Surrogate-model predictions

* P-6m2 LiPd(10-11) on P63mc CdSe(10-10): ML-estimated r2SCAN+rVV10 (remark: this method failed a lab check: work of separation) work of separation 1.4 J/m²
* orthorhombic In₄Te₃(010) grown on SiC(110) (F4̄3m): ML-estimated r2SCAN+rVV10 work of separation 1.05 J/m²
* P-6m2 LiPd(10-11) on Cmcm BaPdS2(110): ML-estimated r2SCAN+rVV10 (remark: this method failed a lab check: work of separation) work of separation 1.17 J/m²
* L12 ThRh₃(111) grown on loellingite FeAs₂(001): ML-estimated r2SCAN+rVV10 (remark: this method failed a lab check: work of separation) work of separation 3.57 J/m²
* Pm-3m SrHg(111) on Fd-3m Ge(110): ML-estimated r2SCAN+rVV10 (remark: this method failed a lab check: work of separation) work of separation 1.67 J/m²
* Y(0001) on Li3PO4(010) (lithiophosphate structure): ML-estimated r2SCAN+rVV10 (remark: this method failed a lab check: a work of adhesion's change between two substrates) work of separation 0.78 J/m²
* C15 YRh₂(100) grown on cubic Sr₃SnO(100): ML-estimated r2SCAN+rVV10 work of separation 2.52 J/m²
* orthorhombic Hf₃AlN(001) grown on orthorhombic PtGeSe(010): ML-estimated r2SCAN+rVV10 (remark: this method failed a lab check: work of separation) work of separation 2.36 J/m²